Estimates for ideal, clean interfaces

film of P6$_3$/mmc Pt$_2$Si$_3$ (0001) on P4$_2$/mnm MoO$_2$ (101) | ML-predicted r2SCAN+rVV10 | work of separation per unit area: 2.41 J/m²
Cmcm Nb2B3(111) on Pnma NiSi(001) | ML-predicted r2SCAN+rVV10 | work of separation per unit area: 3.31 J/m²